Estimated by a model fitted to DFT

With ML-predicted HSE06, we obtain for Al on Zr's site next to Ta on Zr's site in monoclinic ZrO2 a binding energy (positive if they attract) (Fermi level at mid-gap) of 0.34 eV.
Calculations on P on O's site next to Zr on Hf's site in monoclinic HfO2 with surrogate HSE06 yield a stabilization energy of the pair in P_O(+3) + Zr_Hf(0) → P_O–Zr_Hf(+3) of 0.12 eV.
Calculations on a B_Sn substitution next to cadmium substituting for tin in rutile SnO2 (P42/mnm) with estimated HSE06 yield a binding energy for B_Sn(0) + Cd_Sn(0) → B_Sn–Cd_Sn(0) of 1.35 eV.
With surrogate HSE06, we obtain for C replacing a N atom paired with a Si atom occupying a B site in c-BN an energy released by the reaction C_N(0) + Si_B(+1) → C_N–Si_B(+1) of 0.27 eV.
Calculations on a Cl_i interstitial next to an extra, interstitial Cr atom in bulk 2H-MoS2 with estimated HSE06 yield a charge-conserving binding energy for Cl_i(0) + Cr_i(+1) → Cl_i–Cr_i(+1) of 0.99 eV.
Calculations on Ge on Si's site next to interstitial Cr in β-Si3N4 (P63/m) with ML-predicted HSE06 yield a binding energy of the 0 complex of 0.48 eV.
Calculations on Ta on Ga's site next to a vacancy of Ga in wurtzite GaN (P63mc) with ML-HSE06 yield a pair binding energy at total charge +1 of 1.88 eV.
Calculations on Se on the As sublattice as a nearest neighbour of an interstitial Na atom in zinc-blende GaAs with ML-estimated HSE06 yield a binding energy (positive if they attract) (Se_As(+1) + Na_i(+1) → Se_As–Na_i(+2)) of -0.4 eV.
Calculations on P on the O site next to a Cu atom at an interstitial site in β-Ga2O3 with ML-HSE06 yield a binding energy (positive if they attract) (P_O(+3) + Cu_i(+1) → P_O–Cu_i(+4)) of -0.32 eV.
Calculations on the Ge_W-Zr_W complex in 2H-WS2 with ML-predicted HSE06 yield an energy lowering upon pairing, Ge_W(0) + Zr_W(-1) → Ge_W–Zr_W(-1) of 0.24 eV.
Calculations on tantalum at a hafnium site next to an extra, interstitial nitrogen atom in Hf0.5Zr0.5O2 in hafnia's polar orthorhombic form, with Hf and Zr in alternate (001) planes with ML-estimated HSE06 yield an energy released by the reaction Ta_Hf(+1) + N_i(+3) → Ta_Hf–N_i(+4) of -0.02 eV.
With surrogate HSE06, we obtain for a complex of a single Mn interstitial and F on the O sublattice at nearest-neighbour separation in wurtzite ZnO a binding energy (positive if they attract) (F_O(+1) + Mn_i(+3) → F_O–Mn_i(+4)) of -1.49 eV.
Calculations on substitutional Bi on the Si sublattice beside Be in place of one Si atom in 3C-SiC (F-43m) with surrogate HSE06 yield a binding energy, neutral complex from neutral partners of 2.48 eV.
With ML-HSE06, we obtain for the nearest-neighbour configuration of the Ti-on-Ga substitution and the B-on-In substitution in InGaZnO4 (P2/m) (an ordered alloy) a neutral-state association energy of 0.17 eV.
With ML-predicted HSE06, we obtain for the nearest-neighbour configuration of Mg substituting for Sr and a single Sc atom replacing Ti in antiferrodistortive SrTiO3 a binding energy of the 0 complex of 0.13 eV.
Calculations on the complex formed by the vanadium interstitial and the Cu interstitial in fluorite CaF2 with surrogate hybrid DFT (HSE06) yield an E_b (energy cost of separating the pair) for (Cu_{i}–vanadium_{i})^{4+} formed from Cu_{i}^{2+} + vanadium_{i}^{2+} of -1.2 eV.